- Ra₂AlAmO₅ in P2₁: ML-r2SCAN meta-GGA Debye temperature 284 K
- Sc4SbTe2 in Cmcm: ML-r2SCAN meta-GGA Debye temperature 274 K
- TmPd2Si in Pnma: ML-r2SCAN meta-GGA Debye temperature 304 K
- Sr₆Zn₁₆C in Pmm2: ML-r2SCAN meta-GGA Debye temperature 239 K
- Y3Tl3Cu6Se4S8 in P2/m: ML-r2SCAN meta-GGA Debye temperature 242 K
- Mn₄As₃ in C2/m: ML-r2SCAN meta-GGA Debye temperature 322 K
- anti-ThCr2Si2-type Gd₂BiO₂: ML-r2SCAN meta-GGA Debye temperature 243 K
- Ti₃CuAl₃Ge₂ in P6̄2m: ML-r2SCAN meta-GGA Debye temperature 497 K
- Ca₃Sr₃Mg₂ in Immm: ML-r2SCAN meta-GGA Debye temperature 194 K
- Pd3Sc2S2 in C2/m: ML-r2SCAN meta-GGA Debye temperature 296 K
- SbOF₃ in P1̄: ML-r2SCAN+rVV10 Debye temperature 234 K
- Sc₃Ti₅ in Pmm2: ML-r2SCAN meta-GGA Debye temperature 398 K
- Au₃Ir₄ in I4/mmm: ML-r2SCAN meta-GGA Debye temperature 252 K
- Mg₂Fe₃BiAs₂O₁₄ in Cmm2: ML-r2SCAN+U Debye temperature 572 K
- Ta₄NaGe₂S in P6̄m2: ML-r2SCAN meta-GGA Debye temperature 291 K
- Sc₁₅InSn₇Se₃₁ in Fd3̄m: ML-r2SCAN+rVV10 Debye temperature 167 K
- CaCo₂Si₂ in I4/mmm: ML-r2SCAN meta-GGA Debye temperature 583 K
- RuP in Pnma: ML-r2SCAN meta-GGA Debye temperature 489 K
- La2Ir3AuGa4 in P-4m2: ML-r2SCAN meta-GGA Debye temperature 170 K
- Ca₂Mg₃Ge₃Sb₆P₆ in R3m: ML-r2SCAN+rVV10 Debye temperature 283 K
- MgTeS2O8 in C2/m: ML-r2SCAN+rVV10 Debye temperature 391 K
- Sc₂CuSb in Immm: ML-r2SCAN meta-GGA Debye temperature 335 K
- Fe₂PoTe in P4mm: ML-r2SCAN+rVV10 Debye temperature 166 K
- Mn₃Co in R3̄c: ML-r2SCAN meta-GGA Debye temperature 431 K
- MnCuAs₄ in P2/m: ML-r2SCAN meta-GGA Debye temperature 315 K
- Mg₂VPt₉ in P4/mmm: ML-r2SCAN meta-GGA Debye temperature 322 K
- MnPt₆Al in Fm3̄m: ML-r2SCAN meta-GGA Debye temperature 304 K
- Mg₃RhIn₃ in P6₃/mmc: ML-r2SCAN meta-GGA Debye temperature 248 K
- FeW₂PHg in P3₁21: ML-r2SCAN meta-GGA Debye temperature 276 K
- Na₂CoCuF₆ in P1̄: ML-r2SCAN+U Debye temperature 381 K
- AmGaO₃ in Pnma: ML-r2SCAN+U Debye temperature 431 K
- SrTh2Ga6Co2Ni3 in P4/nmm: ML-r2SCAN meta-GGA Debye temperature 303 K